Estimates, from a fitted model

Columns: ML-estimated energy gap [eV]; ML-estimated T_m [K]; ML-estimated Debye temperature [kelvins]; ML-estimated Young's modulus [GPa]
SrAg2SnSe4: 1.23 1111 164 37
K0.52Cs0.48SmS2 (R-3m): 3.55 1814 256 66
Fe0.3Mn0.7S: 1.85 1515 292 68
LiLuSe2: 2.93 1758 242 71
Ga1.53Cu0.47S2.7: 2.45 1378 322 74
Fe2GeS4: 1.01 1315 335 80
CeCdGeSe4: 1.85 1313 208 55
NaCeP2S6: 2.37 1175 250 41
Ag0.98K0.02ScO2: 3.93 1983 365 110
La7.6Pr0.4Sb2S15: 2.11 1611 271 74
Ca2NbN3: 2.52 1863 447 140
Cs3Ta3(BO6)2: 4.10 1618 370 160
TmGeBiO5: 3.47 1559 351 130
LuCd4Ga3O10 (Cm): 3.07 1695 343 110
MgCd7Se8: 2.02 1401 185 41
Ga3Te1.43Se1.57: 1.69 1108 193 43